# Output of a DFT surrogate

Calculations on the Mn2As2O7 (001) surface in C2 with an ML model of the study of adsorption in HSE06+D4 (starting from r2SCAN's structures) yield an adsorption energy ΔE_H calculated with HSE06+D4 of -0.3 eV. With an ML model of the study of adsorption in HSE06+D4 (starting from r2SCAN's structures), we obtain for the LiTb3GeSe7 (10-10) surface in P63 an adsorption energy ΔE_H calculated with HSE06+D4 of 0.7 eV.